Estimates, from a fitted model

Columns: ML-estimated bulk modulus B [gigapascals]; ML-estimated thermal conductivity [W m⁻¹ K⁻¹]; ML-estimated melting point [K]; ML-estimated highest phonon frequency [cm⁻¹]
LiSc₂ 42.1 19.0 1083 287
B₀.₉Al₀.₁N 223 43.2 1749 1341
PrGaSn 66 2.42 1430 205
Ni₁₃Tm₃B₂ 167 29.6 1662 494
Sr0.8Y0.2 15.1 6.9 996 118
GaNa₃Se₃ 24.0 1.17 963 272
TmCoTe3 51 1.29 1325 210
Mo₄Ga₂₀.₆₇S₀.₃₃ 85 7.1 935 318